Neural-network predictions for real and hypothetical materials (not simulated directly).

Formula; Symmetry; System; Functional; Formation energy [eV]
La3CuO6; #2; neutral vacant lanthanum site (VLa), lanthanum-rich environment; ML-r2SCAN; 11.99